Estimates, from a fitted model

Columns: ML-estimated enthalpy of formation [eV atom⁻¹]; ML-estimated highest phonon frequency [cm⁻¹]; ML-estimated hardness [gigapascals]; ML-estimated Debye temperature [K]
Li2Ti3O7: -3.10 830 6.7 654
O3Ru: -0.81 810 7.7 437
SmO2: -3.27 710 7.1 418
CoPO3: -2.03 1100 7.1 486
TbAl3: -0.46 320 3.09 391
PrW2: 0.16 240 5.7 217
LuAg: -0.28 110 1.50 214
CeCoO3 (Pnma): -2.70 600 8.5 409
La2ZnI8: -1.48 170 0.95 127
Ni1.66Mg0.34GeO4: -1.79 790 9.8 586
Ni3Pb7: 0.00 160 1.87 157
HCa3NbO6: -2.98 1600 6.4 477
NaSb2: -0.26 190 1.08 175
CaAl3: -0.28 330 2.99 462
Eu6Bi6S17: -1.27 290 1.88 215
Pt2O: -0.12 490 4.03 219
Mg3Si2: -0.18 330 5.3 536
Li0.765Na0.085Mn0.075NbO3: -2.76 860 6.0 528
NbBi0.8Cu1.2: -0.05 240 3.45 207
ScNb3Br18: -1.12 330 1.01 131
CsLiReCO6: -1.90 1500 3.03 237
Mn3Sb2: -0.16 210 1.65 226
ZrFe3: -0.19 290 7.1 400
K3Fe2Ag2AsO8: -1.52 780 3.19 294
DyNO3: -1.96 1200 3.08 336
Co2CuSn: -0.01 250 4.50 351
Ca2CrO5: -2.66 930 4.17 410
Au3Y: -0.66 160 2.54 186
Pb5Au6: -0.08 140 1.50 126
GeSb2: -0.03 220 1.93 214
K3NaNd4SiO10: -3.10 780 5.5 372
CaSe0.01S0.99: -2.49 240 2.63 439